Estimates, from a fitted model

Each compound, then its ML-estimated Knoop hardness [HV]
Eu2O7Si2 [Fd-3m], 1500
CuPrSi2, 614
OsRh3 [Pm-3n], 240
Ag2AuCo8Y2, 500
La3AlC [Pm-3m], 320
Pt5.6Rh0.4, 80
P0.21Co2.79, 410
Co3O5, 1400
Ge4Pd5, 523
Cu3S3Sc, 290
Cu3MgO9Ta2 [P-3m1], 900
Ga12La2Pt, 390
EuPrAg0.2Cu0.8S3, 230
Al0.63W0.37, 800
Ta0.1Nb0.9C, 1900
TbVB4, 2200
Eu3S12Sc5 [Ia-3d], 370
Si8V11, 1200
Tm1.1Ca3.9Ge4, 390
BaCuLaS3, 260
AlB2V5, 1500
Ru0.89Os0.08Ir0.03As1.84P0.16, 1100
Mo5Si1.2Ge1.8, 1000
Ga2Ni [P4/mmm], 470
Cr2SnTe4, 210
Ba7Ge6, 210
Sn4TbRu, 360
TmCo2Sn, 628
AsH13Ir2Mg4 [P63/mmc], 280
C4HfTaTiZr, 2800
Ti0.17Ta0.83C [Fm-3m], 3000
EuO6, 280